formula  symmetry  case  theory  remark  result
amorphous B₂Ge₂O₇/4H-SiC interface  -  -  ML-r²SCAN with hybrid band edges  a learned potential made the glass; this method failed a lab check  electron barrier 1.6 eV
Cs2OsCl6  Fm-3m  -  ML-HSE  -  predicted band gap 1.6 eV
monoclinic Ta₉Si  P2₁/m  -  ML-r²SCAN  -  predicted band gap 0.0 eV
orthorhombic Cu₄Ge₃O₁₂As  Pmm2  -  ML-r²SCAN  -  formation energy -1.2 eV per atom
Cd4Se3S  Pmn21  Nd on Cd's site  an ML model of the study of a defect (r²SCAN+rVV10, against HSE06's band edges, with one trapped carrier's self-interaction removed)  further charges may be stable  defect's formation energy in mid-gap, under the growth that favours it 0.6 eV
orthorhombic germanium selenide  Pnma  N substituting for Ge (N_Ge)  ML-DD-RSH-CAM  further charges may be stable  transition level above valence band (+1/0) 0.3 eV
Pt on a CdS (0001) substrate  -  -  ML-r²SCAN  -  interface energy 0.8 J/m²
Ca2Ni  I4/mcm  -  ML-PBEsol with spin–orbit coupling  -  phonon-limited resistivity at 300 K 21 μΩ cm
(102) orthorhombic RuFe₂Zr₃Cl₁₈ surface  P2₁2₁2₁  -  an ML model of the study of adsorption in HSE06 (starting from r²SCAN's structures)  -  adsorption energy of H by HSE06 -0.3 eV
orthorhombic osmium ditelluride  Pnnm  Br substituting for Te (Br_Te)  ML-r²SCAN with HSE06 band edges  further charges may be stable  transition level above valence band (+1/0) 0.6 eV
orthorhombic Co₂YLaGe₄  Amm2  Ge–La antisite pair, charge: 0  ML-r²SCAN  -  energy to exchange two nearby atoms 3.6 eV
cubic Ni₆CuInZn₃Nb₆  F4̄3m  -  ML-r²SCAN  -  predicted band gap 0.0 eV
La4Yb10Sc5Sn2Sb3  P-6m2  -  ML-r²SCAN  -  formation energy -0.6 eV per atom
tetragonal zinc gallium telluride  P4̄2m  -  ML-r²SCAN  -  mean lattice thermal conductivity with one isotope of each element at 300 K by the Boltzmann equation in r2SCAN 7 W/(m K)
cubic Pt₂₄IrCo₇  Pm3̄m  -  ML-r²SCAN  -  formation energy -0.1 eV per atom
Ce (111) in contact with rock salt-type VN (001)  -  -  ML-r²SCAN+rVV10  this method failed a lab check  work of separation 2.4 J/m²